A fitted model's guesses for real and hypothetical materials (not first-principles results).

Calculations on YZnB5O10 (space group #14) with ML-r2SCAN+U yield a G of 85 GPa.
With ML-r2SCAN with HSE06's shift, we obtain for amorphous Cu58Co31Ti11 oxide (remark: a learned potential made the glass; this method failed a lab check) an estimated Tauc gap of 3.5 eV.
Calculations on Sr2CaZn6 (space group #35) with ML-DFT (r2SCAN) yield a G of 15 GPa.
Calculations on amorphous SiO2/HfO2 with an oxide layer of 50% Eu and 50% Yb with ML-DFT (r2SCAN) (remark: a learned potential made the glass; this method failed a lab check; the HfO2 is largely crystalline) yield a threshold-voltage change (ΔV_TH) of -0.34 V.
Calculations on the (0 0 1) face of Rb12Ag5BiBaV5Te20Se4 (space group #22) with ML-r2SCAN+rVV10 yield a surface energy γ of 0.2 J/m^2.
With ML-r2SCAN+rVV10, we obtain for C6H12CuN2O4 (space group P21/c) a formation energy of -0.4 eV atom⁻¹.
Calculations on a W-on-Ta substitution (W_Ta) in CsTaB2O6 (space group #31) with ML-r2SCAN with HSE06 band edges (remark: further charges may be stable) yield a transition level ε(0/+) measured from the VBM of 3.9 eV.
With ML-r2SCAN+rVV10, we obtain for amorphous Al51Nb49 oxide (remark: a learned potential made the glass) a Young's modulus of 103 GPa.
With ML-DFT (r2SCAN), we obtain for the (100) surface of Sr2In3GaCu5Pd (space group P4mm) an E_vac − E_F of 3.8 eV.
With ML-SCAN, we obtain for Dy2Te4O11 (space group #15) (remark: 4f levels left out) an estimated band gap of 3.8 eV.
Calculations on amorphous Ge9Te49Se42 with ML-r2SCAN+rVV10 (remark: a learned potential made the glass) yield a per-atom formation energy of 0.0 eV atom⁻¹.
Calculations on glassy Ge31Sb4Si7Se45Te13 with ML-r2SCAN+D3 (remark: a learned potential made the glass) yield an estimated band gap (tail states excluded) of 1.5 eV.
With ML-DFT (r2SCAN), we obtain for the (10-11) face of DyHg3 (space group #194) an E_vac − E_F of 4.1 eV.
With ML-r2SCAN+rVV10 with HSE06 band edges, we obtain for a CuCrO2 (01-12)/NiO (100) heterostructure a hole barrier from the film into the substrate of 0.9 eV.
Calculations on glassy Mg38Te45Fe17 with ML-DFT (r2SCAN) (remark: a learned potential made the glass) yield a mass density of 4.7 g/cm³.
Calculations on TiRh3 on Si (111), with segregated Sr with ML-r2SCAN with HSE06 band edges (remark: this method failed a lab check) yield an n-type Schottky barrier height of 0.5 eV.
Calculations on La5Sb4S (space group I4/m) with ML-DFT (r2SCAN) yield a bulk modulus B_0 of 60 GPa.
Calculations on the In_Ba + Ba_In antisite pair in barium indate (space group #46) (charge: 0) with ML-DFT (r2SCAN) yield a formation energy of a close antisite pair of 2.2 eV.
With an ML model of the study of adsorption in HSE06+D4 (starting from r2SCAN's structures), we obtain for the (2 1 3) face of Ta5Nb5S8 (space group #139) a COOH adsorption energy (HSE06+D4) of -2.4 eV.
Calculations on glassy Ga14B6S80 with ML-r2SCAN+rVV10 (remark: a learned potential made the glass) yield a per-atom formation energy of -0.2 eV atom⁻¹.
With ML-DFT (r2SCAN), we obtain for Tb3ReO7 (space group #38) (at 300 kelvin) a lattice contribution to thermal conductivity in the isotopically pure limit of 2.9 W/(m K).
Calculations on BaPbGe (space group #10) with ML-r2SCAN+rVV10 yield an estimated band gap of 0.0 eV.
With ML-DFT (r2SCAN), we obtain for the (100) surface of Ta4GeSi7 (space group C2) a surface energy γ of 2.2 J/m^2.
Calculations on the TiN (100)–single-layer PtSe2 interface with ML-r2SCAN+rVV10 with HSE06 band edges (remark: this method failed a lab check) yield an n-type Schottky barrier height of 0.5 eV.
With ML-DFT (r2SCAN), we obtain for Y4Sc3Ga16 (space group #63) an electrical resistivity at 300 K of 45 μΩ·cm.
Calculations on CsRbAu2 (space group #38) with ML-hybrid DFT (HSE06) yield an estimated band gap of 0.1 eV.
With ML-DFT (r2SCAN), we obtain for an isolated Y impurity in calcium (space group #194) a heat of solution with respect to the pure elemental solute of 0.6 eV.
With ML-r2SCAN+rVV10, we obtain for SnC6P2H18Cl4 (space group #14) a bulk modulus B_0 of 13 GPa.
Calculations on interstitial O (O_i) in CaBi2SeO6 (space group #8) with ML-DD-RSH-CAM (remark: further charges may be stable) yield a transition level ε(-/0) measured from the VBM of 1.9 eV.
Calculations on the (1 1 0) face of LiAgB2Te4 (space group #82) with an ML model of the study of adsorption in HSE06 (starting from r2SCAN's structures) yield an O adsorption energy (HSE06) of 0.3 eV.
With ML-DFT (r2SCAN), we obtain for KSbF4 (space group P21) an ion-clamped dielectric constant of 2.3.
With ML-r2SCAN on a learned potential's paths, we obtain for Rh_i migration in Rh3SbS4 (space group #121) (path: the easiest) a migration barrier of 0.8 eV.